Properties predicted by machine learning for known or invented materials

Q: What does ML-DFT (r2SCAN) give for the (130) surface plane of monoclinic Ca7 Si5 [#12]?
A: The surface energy is 0.78 J/m².

Task: estimate the ML-DFT (r2SCAN) result for the (210) surface plane of orthorhombic As1 Ru1 W1 [#62].
Answer: surface energy 1.35 J/m²

Q: What does ML-DFT (r2SCAN) give for the (100) surface plane of tetragonal In5 Ti2 W8 [#136]?
A: The surface energy is 1.33 J/m².

Q: What does ML-DFT (r2SCAN) give for the (010) surface plane of orthorhombic Cu1 La1 Sn3 [#65]?
A: The surface energy is 0.84 J/m².

Task: estimate the ML-DFT (r2SCAN) result for the (10-14) surface plane of rhombohedral La1 Li1 S2 [#166].
Answer: surface energy 0.40 J/m²

Q: What does ML-DFT (r2SCAN) give for the (13-1) surface plane of monoclinic Al2 Fe1 Li3 O6 [#12]?
A: The surface energy is 1.13 J/m².

Q: What does ML-DFT (r2SCAN) give for the (101) surface plane of tetragonal In1 Ta8 [#139]?
A: The surface energy is 2.46 J/m².

Q: What does ML-r2SCAN+rVV10 give for the (10-17) surface plane of rhombohedral Ca4 P3 Rb1 [#166]?
A: The surface energy is 0.61 J/m².